Wherever a method is named below, the value is a machine-learned estimate of what it would give, not a calculation or measurement. Some random noise has been added.

ML-HSE06 puts the binding energy for silicon containing the Sr_Si substitutional defect and the P_Si substitutional defect as nearest neighbours (remark: all defects neutral) at 2.31 eV.
Checked the ML-r2SCAN relaxed work of adhesion for Sn(100) bonded to ruthenium diboride-type OsB2(210) with Mg impurities at 2.5e14 cm⁻² in between (remark: not checked against measurements) and got 1.1 J/m².
The ML-r2SCAN+rVV10 value of the relaxed film-substrate work of separation for Pd2Si(0001) (Fe2P structure) coated with Bi(0001), with H at a coverage of 3/4 ML at the boundary (remark: this method has passed no lab check, and failed one on pairs that react) is about 1.0 J/m2.
For a system consisting of TaN-ended Ta2N(10-11) (ε-Fe2N structure) coated with Mo(110), with 3.5e14 Si atoms per square centimetre at the boundary (remark: this method has passed no lab check, and failed one on pairs that react), the ML-r2SCAN+rVV10 work of separation is 3.4 J/m2.
In ML-HSE06, the binding energy associated with the nearest-neighbour pair of interstitial Fe and the Bi_Al substitutional defect in AlAs (F-43m) (remark: all defects neutral) is 0.7 eV.
Here the pair binding energy (energy of the isolated neutral defects minus that of the neutral pair) for the nearest-neighbour configuration of interstitial Mn and vanadium occupying one Zn site in wurtzite ZnO is given by ML-HSE06 as about 2.2 eV.
At the ML-r2SCAN+rVV10 level, the work of separation after relaxation for a film of Ni(001) on N-ended TaN(11-21) (ε-TaN structure) with F at an areal density of 8.6 nm^-2 at the interface (remark: this method has passed no lab check, and failed one on pairs that react) is 0.97 J/m2.
For reference, the ML-HSE06 binding energy (cost of moving the two defects far apart, all species neutral) for the first-neighbour pair formed by Ti at an interstitial site and Pd at a site normally held by Si in Si (Fd-3m) is 2.1 eV.
[ML-HSE06] The binding energy (separated minus paired, all defects neutral) for a single Ti atom replacing Te as a nearest neighbour of the Au adatom in monolayer MoTe2 is about 1.80 eV.
Note on a vacancy with one Bi on neighbouring lattice sites in Ge (Fd-3m) after capturing the Co_i defect: incremental binding energy (separate cluster and interstitial minus the combined complex, all neutral) with ML-HSE06 is 2.75 eV.
Within ML-HSE06, the total neutral-cluster binding energy for a complex of one vacancy and one Se and two C on adjoining lattice sites in Ge (Fd-3m) comes to 2.6 eV.
For reference, the ML-HSE06 pair binding energy for the Hf-on-Mg substitution directly beside one S atom in place of a host O atom in rock-salt MgO (remark: all defects neutral) is 0.0 eV.
We report the ML-r2SCAN interfacial work of separation (both surfaces relaxed, impurity retained by the one that binds it more strongly) for K(110) in contact with Ta-ended TaN(0001) (tungsten carbide structure) across an interface containing 1 ML of S (remark: not checked against measurements) as 1.4 J/m².
Checked the ML-HSE06 defect-pair binding energy for the nearest-neighbour pair of an extra H atom between lattice sites and the Au_i defect in Al2O3 (R-3c) (remark: all defects neutral) and got about 3.2 eV.
The ML-HSE06 result for the neutral-state binding energy of interstitial Ti taken up by a vacancy on the P sublattice in InP (F-43m) is 1.6 eV.
The ML-HSE06 prediction for the pair binding energy of the 1NN complex of a vacancy on the Zn sublattice with the Zn_i defect in ZnO (P63mc) (remark: all defects neutral) is 6.4 eV.
In this work, the pair binding energy (energy of the isolated neutral defects minus that of the neutral pair) for the 1NN complex of the Sc_i defect with Ta at an interstitial site in zinc-blende ZnTe at the ML-HSE06 level is 0.7 eV.
